Machine-learning estimates, not calculations

Within ML-HSE06, As on N's site next to Fe on Al's site in wurtzite AlN is found to have an energy released by the reaction As_N(+3) + Fe_Al(+1) → As_N–Fe_Al(+4) of 0.92 eV.

Within ML-predicted HSE06, the Mn interstitial in the first coordination shell of a vacancy on the O sublattice in polar orthorhombic HfO2 (Pca21) is found to have a pair binding energy (v_O(+2) + Mn_i(0) → v_O–Mn_i(+2)) of 1.06 eV.

A nearest-neighbor pair of a V_Si vacancy and scandium replacing a silicon atom in alpha-quartz SiO2 (P3221) was studied in ML-HSE06, where its fixed-charge binding energy (q = -5) equals -1.42 eV.

Within ML-predicted HSE06, the Cu_Zn-P_Zn complex in wurtzite ZnO is found to have a binding energy (positive if they attract) (between neutral defects) of 0.76 eV.

Within estimated HSE06, a nearest-neighbor pair of Lu in place of one Al atom and Ag substituting for Al in theta-Al2O3 (remark: shallow levels aren't counted) is found to have a transition level below conduction band (0/-1) of 5.17 eV.

Cr_Si + V_Si complex in the 0 charge state in SiC (4H) was studied in ML-estimated r2SCAN, where its hopping barrier for long-range diffusion equals 4.96 eV.

Ag on the Si site next to In on the Si site in zircon-type ZrSiO4 was studied in surrogate HSE06 (remark: shallow levels aren't counted), where its thermodynamic 0/-1 level above the valence band equals 0.94 eV.

Within ML-estimated HSE06, Al on Sc's site next to interstitial Be in bixbyite Sc2O3 (remark: shallow levels aren't counted) is found to have a transition level above valence band (0/-1) of 5.55 eV.